Machine-learning estimates, not calculations

Within estimated r²SCAN+rVV10, I4/mcm dinickel boride (101) covered by Pm-3m Cu3Au(100) is found to have a work of separation of 3.79 J/m².
Within estimated r²SCAN+rVV10, P6/mmm BaAg5(11-21) covered by Cmcm Hf3AlN(001) is found to have a work of separation of 2.34 J/m².
Within estimated r²SCAN+rVV10, Fm-3m LaH2(111) on I41/amd YSi2(001) is found to have a work of separation of 1.85 J/m².
Within estimated r²SCAN+rVV10, Fd-3m zinc ferrite (100) covered by I4_1/amd hafnium silicate (110) is found to have a work of separation of 1.47 J/m².
Within estimated r²SCAN+rVV10, Fm-3m lanthanum monotelluride (100) covered by P6_3/mmc Ti2GaC(0001) is found to have a work of separation of 2.03 J/m².
P-3m1 TiSe2(0001) on P42/mnm MgH2(101) was studied in estimated r²SCAN+rVV10 (remark: this method failed a lab check: work of separation), where its work of separation equals 0.28 J/m².
Au(001) on Ni2Si(210) (Co2Si structure) was studied in estimated r²SCAN+rVV10 (remark: this method has passed no lab check, and failed one on pairs that react), where its work of separation equals 2.89 J/m².
P6/mmm yttrium disilicide (10-10) covered by Fm-3m scandium monosulfide (100) was studied in estimated r²SCAN+rVV10, where its work of separation equals 1.09 J/m².
Pm-3m rubidium calcium fluoride (110) covered by P6_3mc beryllium oxide (11-20) was studied in estimated r²SCAN+rVV10, where its work of separation equals 0.92 J/m².
I4mm PZT 50/50 (110) [perovskite (100)] covered by Pm-3m ThRh3(100) was studied in estimated r²SCAN+rVV10 (remark: this method failed a lab check: work of separation), where its work of separation equals 2.64 J/m².
Within estimated r²SCAN+rVV10, R-3m Ba3Nb2O8(0001) covered by Cmc2_1 Ge2ON2(010) is found to have a work of separation of 1.33 J/m².
Ibam Ba2ZnBi2(010) covered by Fd-3m HfMo2(110) was studied in estimated r²SCAN+rVV10 (remark: this method failed a lab check: work of separation), where its work of separation equals 1.51 J/m².